Machine-learning estimates, not calculations

- baddeleyite-type HfO₂, Cᵢ-S_O associate: estimated DFT-HSE06 (remark: shallow levels aren't counted) Ec − ε(2+/0) 2.72 eV
- α-quartz SiO₂ (P3₂21, No. 154), Naᵢ-Te_O associate: estimated DFT-HSE06 pairing energy (energy released on pairing) for neutral defects 1.36 eV
- 3C-SiC, vacancy-mediated zirconium diffusion on the silicon sublattice, q = +4: ML-estimated DFT-HSE06 migration barrier 5.35 eV
- Si-I, Pt_Si-Ge_Si associate: estimated DFT-HSE06 (remark: shallow levels aren't counted) ε(0/-) − Ev 0.93 eV
- wurtzite GaN, W_Ga-Si_Ga associate: surrogate DFT-HSE06 (remark: shallow levels aren't counted) ε(+/0) − Ev 3.17 eV
- alpha-Al₂O₃, Zn_Al-Te_O associate: ML-DFT-HSE06 (remark: shallow levels aren't counted) ε(3+/2+) − Ev 1.16 eV